Estimates for ideal, clean interfaces

ML-r²SCAN+rVV10 run on FePt(100)/TaTe2(20-1) finished: work of separation = 1.59 J/m²
ML-r²SCAN+rVV10 run on CuInSe2(110)/GaGeTe(0001) finished: work of separation = 0.21 J/m²
ML-r²SCAN+rVV10 run on Co2Si(001)/Ti5Te4(110) finished: work of separation = 1.74 J/m²
ML-r²SCAN+rVV10 run on NiSb2(101)/HgCdTe2(001) [zincblende (100)] (remark: this method failed a lab check: work of separation) finished: work of separation = 0.48 J/m²
ML-r²SCAN+rVV10 run on TaSb2(001)/KAgO(110) (remark: this method failed a lab check: work of separation) finished: work of separation = 2.53 J/m²
ML-r²SCAN+rVV10 run on Pt2Te3(0001)/PtTe(0001) finished: work of separation = 0.59 J/m²
ML-r²SCAN+rVV10 run on Fm-3m Al(111) on P-4m2 Ga2AsP(112) [zincblende (110)] (remark: this method failed a lab check: work of separation) finished: work of separation = 0.98 J/m²
ML-r²SCAN+rVV10 run on K2Se(111)/rhombohedral InSe(0001) finished: work of separation = 0.2 J/m²
ML-r²SCAN+rVV10 run on B6O(0001)/MgPdF6(01-12) finished: work of separation = 5.37 J/m²
ML-r²SCAN+rVV10 run on MoSi2(101)/SrCaGe(101) (remark: this method failed a lab check: work of separation) finished: work of separation = 1.89 J/m²
ML-r²SCAN+rVV10 run on MoN(10-11)/PdF4(010) (remark: this method failed a lab check: work of separation) finished: work of separation = 5.17 J/m²
ML-r²SCAN+rVV10 run on CoPt(001)/Bi(0001) finished: work of separation = 2.16 J/m²